- cubic Ta2Al2Cd4GeO14 (I213): ML-DFT-r2SCAN c_v at 298 K 0.375 J/(g K)
- rhombohedral Sr7NiIr2O12 (R32): ML-r2SCAN+U c_v at 298 K 0.373 J/(g K)
- orthorhombic LaGaScSbO7 (Imma): ML-DFT-r2SCAN c_v at 298 K 0.429 J/(g K)
- Cs2TaCl6 (P-3m1): ML-r2SCAN+U c_v at 298 K 0.326 J/(g K)
- tetragonal LiIn2PSe2 (I-4m2): ML-r2SCAN+rVV10 c_v at 298 K 0.322 J/(g K)
- PdC2 (Pa-3): ML-DFT-r2SCAN c_v at 298 K 0.406 J/(g K)
- K2S2O7 (C2/c): ML-DFT-r2SCAN c_v at 298 K 0.733 J/(g K)
- monoclinic Ba12Nd4Sc4S21O3 (P2): ML-r2SCAN+rVV10 c_v at 298 K 0.325 J/(g K)